ML-r2SCAN+rVV10 gives Ti8As2S9 (C2/m) a bulk modulus −V(∂P/∂V) of 82 GPa.
ML-r2SCAN gives monoclinic W6Ni11C5 (C2/m, monoclinic) a bulk modulus −V(∂P/∂V) of 286 GPa.
ML-r2SCAN predicts that tetragonal Ti4NiZn3 (P4/mmm, tetragonal) has a bulk modulus −V(∂P/∂V) of 128 GPa.
ML-r2SCAN+rVV10 gives monoclinic RhTeAt (C2/m, monoclinic) a bulk modulus −V(∂P/∂V) of 30 GPa.